Output of a DFT surrogate (not simulated directly)

Q: What does ML-r²SCAN+rVV10 give for the (401) facet of monoclinic Co₂TiSe₆ in C2/m?
A: The WF is 5.55 eV.

Q: What does ML-r²SCAN give for Ga on an O-terminated diamond(100) substrate?
A: The energy per unit interface area is -2.71 J m-2.

Q: What does ML-r²SCAN give for a dilute Mn solute in W in Pm-3n?
A: The impurity solution energy relative to its pure element is 0.48 eV.

Task: estimate the ML-r²SCAN+rVV10 with HSE06 band edges result for an Y(101̄0) contact to 1L-α-In₂Se₃ (tetrahedral In down) (remark: this method failed a lab check).
Answer: barrier height Φ_Bn 0.38 eV

Task: estimate the ML-r²SCAN with HSE06 band edges result for Fe on a c-BN(110) substrate (remark: this method failed a lab check).
Answer: barrier height Φ_Bn 2.96 eV

Q: What does ML-r²SCAN+U give for monoclinic SrMnSe₂O₈ in Cm?
A: The average electron effective mass is 0.57 m0.

Task: estimate the ML-r²SCAN result for the Al–Zn exchange defect in rhombohedral Al₇Zn₂Sr₃ in R3̄m (charge: 0).
Answer: E_f (close antisite pair) 0.11 eV

Q: What does ML-r²SCANh give for hexagonal Ga₂BP₃O₁₂ in P6₃/m (remark: without LO-TO splitting)?
A: The highest optical phonon frequency at Γ is 1410 cm^-1.

Q: What does ML-r²SCAN+rVV10 give for GaSiTe₃ (2L) (remark: this method failed a lab check)?
A: The separation energy per unit area is 0.271 J m-2.

Q: What does ML-r²SCAN+rVV10 give for an YbPd(111)/SrTiO₃(100) stack (remark: this method failed a lab check)?
A: The work of separation per unit area is 2.29 J m-2.

Q: What does ML-r²SCAN give for Al3Au on amorphous ZrO2 (remark: a learned potential made the glass; this method failed a lab check)?
A: The WF_eff is 3.62 eV.

Q: What does ML-r²SCAN give for a neutral Y-site vacancy in monoclinic Ti₄YN₅ in P2₁/m (yttrium chemical potential at its upper limit)?
A: The E_f is 2.78 eV.

Task: estimate the ML-HSE result for Ga₀.₈₈Ta₀.₁₂O₁.₆₂ glass (remark: a learned potential made the glass).
Answer: estimated E_g (with band tails) 4.34 eV

Task: estimate the ML-r²SCAN result for the (100) facet of orthorhombic Cd₉Hf₄La₁₁ in Cmmm.
Answer: WF 2.91 eV

Q: What does ML-r²SCAN give for triclinic VBi₈Si₇O₂₈ in P1?
A: The estimated bandgap is 1.15 eV.

Q: What does ML-r²SCAN give for trigonal AmSc₂Ba₃O₉ in P3̄m1?
A: The hole effective mass m_h* is 3.6 m0.

Task: estimate the ML-r²SCAN+rVV10 result for tellurium calcium oxynitride glass (Ca/(Te+Ca) = 0.21, N/(N+O) = 0.62) (remark: a learned potential made the glass).
Answer: ΔE_form -0.66 eV per atom

Q: What does ML-r²SCAN give for ScTi2Co3 in P4/mmm?
A: The formation energy per atom is -0.38 eV per atom.

Q: What does ML-HSE give for a Si dopant on a P site in monoclinic Ca₄SrP₈ in C2/m (remark: further charges may be stable)?
A: The (1+/0) defect level above the top of the valence band is 0.12 eV.

Task: estimate the ML-r²SCAN+rVV10 result for Ga₀.₈₁In₀.₀₆Sb₀.₁₃ glass (remark: a learned potential made the glass).
Answer: ΔE_form 0.11 eV per atom

Task: estimate the ML-r²SCAN result for a neutral O-site vacancy in tetragonal V₂ThEuO₈ in I4̄m2 (oxygen chemical potential at its upper limit).
Answer: E_f 5.58 eV

Q: What does ML-r²SCAN give for orthorhombic HfMg₃O₅ in Cmcm?
A: The hole effective mass m_h* is 1.78 m0.

Q: What does ML-HSE give for a Hf antisite on the Pb site in monoclinic Pb₅Zr₂Hf₃O₂₀ in C2/c (remark: further charges may be stable)?
A: The (1+/0) defect level above the top of the valence band is 0.57 eV.

Task: estimate the ML-r²SCANh result for Rb3MgTiBr9 in P63.
Answer: static dielectric constant ε_0 7.3